Machine-learning estimates, not calculations

We ran ML-r²SCAN+rVV10 on orthorhombic TiSi(001) on CsCl-type LiTl(100) and found that its work of separation is 1.6 J/m2.

When hexagonal Co(10-10) on monoclinic CuNbO3(110) is calculated with ML-r²SCAN+rVV10 (remark: this method failed a lab check: work of separation), the work of separation is 1.5 J/m2.

When Fm-3m Cu(111) on R-3 ZnPdF6(0001) is calculated with ML-r²SCAN+rVV10 (remark: this method failed a lab check: work of separation), the work of separation is 2.3 J/m2.

We ran ML-r²SCAN+rVV10 on I4/mcm Hf2Ge(101) on P63/mmc Sr(10-11) and found that its work of separation is 1.4 J/m2.